Estimated by a model fitted to DFT

Task: estimate the ML-predicted HSE06 result for the complex formed by a potassium interstitial defect and a magnesium-on-hafnium substitution (K_{i}–Mg_{Hf}) in monoclinic HfO2 (remark: shallow levels aren't counted).
Answer: transition level above valence band (+1/-1) 1.05 eV

Task: estimate the ML-HSE06 result for Ga on Si's site next to Mo on C's site in 4H-SiC (P63mc).
Answer: binding energy (positive if they attract) (Fermi level at the conduction band's bottom) 0.38 eV

Task: estimate the surrogate HSE06 result for C migration by the interstitial mechanism in ZrO2 (P42/nmc) (tetragonal, charge -2).
Answer: migration barrier 1.64 eV

Task: estimate the surrogate HSE06 result for the complex formed by a tin-on-aluminum substitution and a selenium-on-oxygen substitution (SnAl–SeO) in theta-Al2O3 (C2/m, no. 12).
Answer: binding energy (positive if they attract) (Fermi level at the valence band's top) -1.28 eV